These calculated values have been blurred a little, so none is exact.

For the ΔE relative to the closest pair (lowest found, q = -2, d = 3.74 Å) of a carbon–zinc defect pair (CN–ZnGa) in α-gallium mononitride, approximate r²SCAN yields -0.2 eV.
Checked the approximate r²SCAN ΔE relative to the closest pair (lowest found, q = -1, d = 4.71 Å) for an indium–silicon defect pair (InGe–SiGe) in germanium-I and got about -0.2 eV.
For reference, the approximate r²SCAN ΔE relative to the closest pair (lowest found, q = 0, d = 4.73 Å) for F on O's site next to Na on Sr's site in tetragonal SrTiO3 (I4/mcm) (remark: sensitive to the host's soft mode; the perfect host can distort, which the reference lacks) is 0.1 eV.
Evaluating the ΔE relative to the closest pair (lowest found, q = -2, d = 4.5 Å) for a lithium–scandium defect pair (LiGa–ScGa) in wurtzite gallium mononitride with approximate r²SCAN gives about 0.18 eV.
The approximate r²SCAN result for the ΔE relative to the closest pair (lowest found, q = -1, d = 4.71 Å) of the gallium–vacancy pair (GaGe–VGe) in α-germanium is 0.3 eV.
For a gallium–tin defect pair (GaSi–SnSi) in diamond cubic elemental silicon (Fd-3m, No. 227), approximate r²SCAN gives the ΔE relative to the closest pair (lowest found, q = -1, d = 3.85 Å) as -0.14 eV.
Checked the approximate r²SCAN ΔE relative to the closest pair (lowest found, q = +2, d = 4.56 Å) for a magnesium–silicon defect pair (MgZn–SiZn) in wurtzite zinc monoxide and got about -0.17 eV.
Estimated ΔE relative to the closest pair (lowest found, q = +2, d = 4.3 Å) for F on O's site next to Hf on In's site in bixbyite In2O3 (Ia-3) (approximate r²SCAN): -0.32 eV.
Note that the approximate r²SCAN ΔE relative to the closest pair (lowest found, q = 0, d = 3.23 Å) for an aluminum–oxygen defect pair (AlSi–ON) in Si2N2O (disilicon dinitride oxide) (Cmc21, No. 36) is 1.0 eV.
